{"compound": "strontium silver scandium oxide Sr2AgScO4", "space_group": "No. 123", "method": "ML-r2SCAN+U", "frequency of the uppermost LO branch as q → 0 [cm^-1]": 724}
{"compound": "calcium copper strontium oxide CaCuSr30O32", "space_group": "No. 123", "method": "ML-r²SCAN", "frequency of the uppermost LO branch as q → 0 [cm^-1]": 505}
{"compound": "strontium calcium vanadium nitride SrCaV4N8", "space_group": "No. 147", "method": "ML-r²SCAN", "frequency of the uppermost LO branch as q → 0 [cm^-1]": 1024}
{"compound": "magnesium gallium telluride MgGa2Te4", "space_group": "No. 35", "method": "ML-r2SCAN+rVV10", "frequency of the uppermost LO branch as q → 0 [cm^-1]": 281}
{"compound": "cesium rhenium oxide CsReO4", "space_group": "No. 62", "method": "ML-r²SCAN", "frequency of the uppermost LO branch as q → 0 [cm^-1]": 983}
{"compound": "ZnBeSe2", "space_group": "Pmc21", "method": "ML-r²SCAN", "frequency of the uppermost LO branch as q → 0 [cm^-1]": 530}
{"compound": "Li3GaAl4O9", "space_group": "P21/m", "method": "ML-r²SCAN", "frequency of the uppermost LO branch as q → 0 [cm^-1]": 873}
{"compound": "BONH2", "space_group": "No. 19", "method": "ML-r²SCAN", "frequency of the uppermost LO branch as q → 0 [cm^-1]": 3592}